ML estimates for known or invented materials (not first-principles results):

amorphous P5Se83S12; ML-r²SCAN+rVV10 (remark: a learned potential made the glass); ΔE_f: 0.09 eV/atom
HgGe2S2 (R-3m); ML-HSE06; high-frequency relative permittivity: 10.2